Machine-learning estimates, not calculations

When the cubic niobium nitride (100)/hexagonal Nb$_{4}$AlC$_{3}$(0001) interface is calculated with ML-estimated r2SCAN+rVV10, the ideal work of separation is 3.05 J m⁻².
When the hexagonal ruthenium(10$\bar{1}$1)/hexagonal Zr$_{5}$Si$_{3}$(10$\bar{1}$0) interface is calculated with ML-estimated r2SCAN+rVV10, the ideal work of separation is 5.22 J m⁻².